Surrogate-model predictions

formula  method  remark  work of separation [J/m²]
MAX-phase Zr2InN(0001) covered by orthorhombic Pd2B(101)  ML-predicted r2SCAN+rVV10  -  4.6
orthorhombic Pb2OClF(010) covered by fcc Ag(100)  ML-predicted r2SCAN+rVV10  this method failed a lab check: work of separation  0.5
trigonal Li2CeP2(0001) covered by C15 YNi2(111)  ML-predicted r2SCAN+rVV10  this method failed a lab check: work of separation  1.9
P42/mnm CrO2(100) on Pm-3m NdZn(110)  ML-predicted r2SCAN+rVV10  -  3.2